Compound  Symmetry  Functional  Maximum polar LO phonon wavenumber [cm^-1]
lanthanum pentaphosphide  P21/m, No. 11  ML-DFT (r2SCAN)  483
CaSr2S3  P-3m1, No. 164  ML-r2SCAN and r2SCAN+rVV10  319
Ba2GeSe4  P21/m  ML-r2SCAN and r2SCAN+rVV10  305
HoWO4F  C2/m  ML-DFT (r2SCAN)  1015
SrMo2P4O14  C2/c, No. 15  ML-r2SCAN+U and HSE06  1272
Ti3Bi2SrO10  Pc, No. 7  ML-DFT (r2SCAN)  862
BeScSiO5H  P21/c, No. 14  ML-DFT (r2SCAN)  3586
BaZnSi2O6  Pm-3m  ML-DFT (r2SCAN)  1102
Mg2SnGeN4  Pmn21  ML-DFT (r2SCAN)  770
GdYO2Se  Cm  ML-DFT (r2SCAN)  574
InBa3Te4I  I4/mcm, No. 140  ML-r2SCAN+rVV10 and r2SCAN  194
Tl2Dy3NaS6  I-42m, No. 121  ML-r2SCAN and r2SCAN+rVV10  311
AlKSe2  Pmn21, No. 31  ML-r2SCAN and r2SCAN+rVV10  446
Co3V4O4F20  P-3m1, No. 164  ML-r2SCAN+U and HSE06  1092
Ti2Al2BaO8  C2/c, No. 15  ML-DFT (r2SCAN)  997
CoSbO3F  P-1, No. 2  ML-DFT (r2SCAN)  818
Sr2MgBiP  Cmc21  ML-r2SCAN+rVV10 and r2SCAN  313
VSnO3  P21/m, No. 11  ML-r2SCAN+U and HSE06  792
V2Zn2SrO8  P-3, No. 147  ML-DFT (r2SCAN)  995
La2MgF8  P4/mcc, No. 124  ML-DFT (r2SCAN)  535
PtAg2F6  C2/m, No. 12  ML-DFT (r2SCAN)  608
Ba2AuSb  Fm-3m  ML-r2SCAN+rVV10 and r2SCAN  126
La6Te4Se3S2  P-3m1, No. 164  ML-r2SCAN and r2SCAN+rVV10  280
ZnBF5  C2/c, No. 15  ML-r2SCAN+U and HSE06  1222